Machine-learning estimates, not calculations

## fluorite-type CoSi2, substitutional Pd on the Si sublattice diffusing with a Si vacancy
ML-predicted r2SCAN results
migration barrier: 1.8 eV

## ZrO2 in P42/nmc, N_O-V_O pair, q = +1, tetragonal
ML-estimated HSE06 results
activation energy for migration: 1.79 eV

## HfZrO4, diffusing Cu interstitials [0], ordered ferroelectric
ML-estimated HSE06 results
migration barrier: 1.19 eV

## orthorhombic YF3, mobile interstitial Nb carrying total charge +2
ML-predicted HSE06 results
kinetic barrier to long-range diffusion: 1.74 eV

## SnO, diffusing As interstitials [+1], tetragonal
ML-r2SCAN results
activation energy for migration: 0.79 eV

## TiSi2 in Fddd, vacancy-mediated fluorine diffusion, C54, on Si's site, paired with a vacancy of Si
ML-predicted r2SCAN results
hopping barrier for long-range diffusion: 1.07 eV

## HfO2, +3 state of interstitially diffusing Fe, monoclinic
estimated r2SCAN results
energy barrier for diffusion (excluding formation): 3.27 eV

## GeO2, mobile interstitial Te in the 0 charge state, rutile
ML-predicted r2SCAN results
long-range migration barrier: 0.84 eV

## fluorite CaF2, S atom at an interstitial site carrying total charge +2
ML-HSE06 results
migration barrier: 1.41 eV

## MgO in Fm-3m, Sb migration by the vacancy mechanism, rock-salt, on Mg's site, paired with a vacancy of Mg, charge +1
ML-predicted r2SCAN results
diffusion barrier: 3.35 eV

## SiC in P63mc, interstitial Co diffusion, 4H, charge +3
surrogate r2SCAN results
migration barrier: 3.09 eV

## TiN, Ba_Ti-V_Ti pair, rock-salt
ML-r2SCAN results
hopping barrier for long-range diffusion: 4.02 eV

## Si3N4 in P63/m, mobile interstitial Ti carrying total charge +4, β-phase
estimated r2SCAN results
rate-limiting migration barrier: 0.5 eV

## Y3Al5O12, interstitial Zr atom in charge state +4, garnet
estimated r2SCAN results
activation energy for migration: 1.69 eV

## ZnSe in F-43m, W migration by the interstitial mechanism, zinc-blende, charge 0
ML-r2SCAN results
activation energy for migration: 1.11 eV

## InGaAs2, Y_i with charge +3, ordered zinc-blende
ML-estimated r2SCAN results
migration enthalpy: 1.22 eV

## β-Ga2O3, Br_O–V_O pair in charge state +3
surrogate r2SCAN results
hopping barrier for long-range diffusion: 2.43 eV

## Y2O3 in Ia-3, migration of interstitial fluorine, bixbyite, charge +1
ML-r2SCAN results
activation energy for migration: 1.91 eV

## α-Al2O3, +1 state of Re substituting Al and migrating via a Al vacancy
estimated r2SCAN results
migration barrier: 3.09 eV

## C in Fd-3m, Ag migration by the interstitial mechanism, diamond-cubic, charge -1
ML-r2SCAN results
migration barrier: 5.07 eV

## zinc-blende BAs, mobile interstitial Sb carrying total charge +1
estimated r2SCAN results
rate-limiting migration barrier: 1.89 eV

## La2O3 in P-3m1, Re_La–V_La complex in the -4 charge state, hexagonal
ML-predicted r2SCAN results
activation energy for migration: 2.05 eV

## Si2N2O in Cmc21, migration of interstitial Ta, orthorhombic, charge +1
ML-predicted r2SCAN results
activation energy for migration: 0.9 eV

## ZrSiO4 in I41/amd, interstitial In diffusion, zircon-type, charge +1
estimated HSE06 results
diffusion barrier: 0.28 eV

## HfSiO4 in I41/amd, vacancy-mediated As diffusion, zircon-type, on O's site, paired with a vacancy of O, charge +3
surrogate r2SCAN results
energy barrier for diffusion (excluding formation): 2.64 eV

## bcc Mo, I on the Mo site paired with a Mo vacancy
ML-estimated r2SCAN results
migration energy: 1.66 eV

## TiO2 in P42/mnm, Mn migration by the interstitial mechanism, rutile, charge 0
ML-r2SCAN results
energy barrier for diffusion (excluding formation): 0.89 eV

## zinc-blende CdTe, Hf_Cd–V_Cd complex, q = 0
surrogate r2SCAN results
migration barrier: 1.37 eV

## AlAs, Be atom at an interstitial site, q = +2, zinc-blende
ML-estimated r2SCAN results
migration barrier: 0.44 eV

## rutile SnO2, Ti(i) with charge +2
ML-predicted r2SCAN results
hopping barrier for long-range diffusion: 1.03 eV

## GaP, Co in interstitial configuration in charge state +3, zinc-blende
surrogate HSE06 results
migration enthalpy: 1.37 eV

## WS2 in P63/mmc, Bi on interstitial sites in charge state +1, bulk 2H
surrogate HSE06 results
long-range migration barrier: 1.36 eV